Calculated results with some random noise added

Q: What does approximate HSE06 give for a complex of Mg at a Hf site and Ti replacing a Hf atom in monoclinic HfO2 in P21/c (remark: Mg_Hf–Ti_Hf(-4) may not be converged)?
A: The binding energy (positive if they attract) (Mg_Hf(-2) + Ti_Hf(-2) → Mg_Hf–Ti_Hf(-4)) is -0.74 eV.

Q: What does approximate HSE06 give for the 1NN complex of a single Al vacancy with Hf at a site normally held by Al in θ-Al2O3?
A: The binding energy (positive if they attract) (between neutral defects) is 4.93 eV.

Q: What does approximate HSE06 give for P in place of one Si atom next to substitutional Sn on the Si sublattice in α-quartz SiO2 (remark: the host may rearrange around P_Si–Sn_Si(-1))?
A: The binding energy associated with P_Si(-1) + Sn_Si(0) → P_Si–Sn_Si(-1) is 2.73 eV.

Q: What does approximate r2SCAN give for Fe in interstitial configuration carrying total charge +1 in C (diamond-cubic, unpaired electrons: 1)?
A: The migration energy (in all three dimensions) is 2.15 eV.